{"compound": "amorphous Te0.6Ta0.33Ti0.07O2.17", "method": "ML-r²SCAN+rVV10", "remark": "a learned potential made the glass", "Young's modulus [GPa]": 62}
{"compound": "amorphous Zn0.68P0.32O1.48", "method": "ML-r²SCAN+rVV10", "remark": "a learned potential made the glass", "Young's modulus [GPa]": 73}